ML-estimated volume modulus [Be4Si1.8C0.2O9H2 (Cmc21)] = 50.0 GPa